Compound  Space group  Case  Functional  Result
Gd4In4O11  Pm, no. 6  T/K = 300  ML-DFT (r2SCAN)  four-phonon scattering as a percentage of all scattering of heat-carrying phonons 12
Pm-3m LaZn(110) on P42/mnm RuO2(110)  -  -  ML-r2SCAN+rVV10  Φ(LaZn) − Φ(RuO2) -2.5 eV
MgGaAl3  P21/m  -  ML-DFT (r2SCAN)  cohesive energy E_c 3.0 eV atom⁻¹
ScSbSe3  Fdd2, no. 43  -  ML-r2SCAN+rVV10  predicted minimum direct band gap 1.0 eV
C8H5FO4  P-1, no. 2  -  ML-r2SCAN+rVV10 shifted to the HSE06 gap  theoretical maximum power conversion efficiency of a 0.5 μm thick solar cell from direct absorption 0 %
K2BaSnTe4  I-42m, no. 121  -  ML-DFT (r2SCAN)  elastic constant C12 13 GPa
RbCN  R3m, no. 160  -  ML-DFT (r2SCAN)  r2SCAN band gap before spin-orbit correction 5.7 eV
LaRh2P2  I4/mmm, no. 139  -  ML-DFT (r2SCAN)  Drude plasma energy (maximum over directions) 4.1 eV